perovskite calcium stannate, F_O center by ML-r2SCAN with HSE06 band edges (remark: further charges may be stable) → donor level (0/+) above Ev 4.15 eV
FeTa on top of amorphous Al2O3 by ML-r2SCAN (remark: a learned potential made the glass) → unrelaxed work of separation 2.82 J/m^2
orthorhombic HfZrZnHgO6 in Pca21, #29 by ML-r2SCAN → E_form -2.60 eV atom⁻¹
BiGaO3/SrSnxTi1−xO3 (x = 0.25) heterojunction, strained to SrZr0.25Ti0.75O3 (001) by an ML model of a dielectric-dependent hybrid with spin–orbit coupling (remark: this method failed a lab check) → barrier height for electrons going from BiGaO3 to SrSn0.25Ti0.75O3 -0.17 eV
KLaO2(0001) (R-3m)/CuInSe2(101) (I-42d) by ML-r2SCAN+rVV10 with HSE06 band edges → barrier height for holes going from KLaO2 to CuInSe2 0.24 eV
Cu2Ag2Bi in C2/m by ML-r2SCAN → ħω_p 5.70 eV
Fm-3m KI(100) on I-42d CdSnP2(100) by ML-r2SCAN+rVV10 (remark: this method failed a lab check) → ideal work of separation (W_sep) 0.26 J/m^2
CaxPb1−xTiO3 (x = 0.5)/KTaxSb1−xO3 (x = 0.5) heterojunction, strained to SrTiO3 (001) by an ML model of a dielectric-dependent hybrid with spin–orbit coupling (remark: this method failed a lab check) → barrier height for electrons going from Ca0.5Pb0.5TiO3 to KTa0.5Sb0.5O3 1.24 eV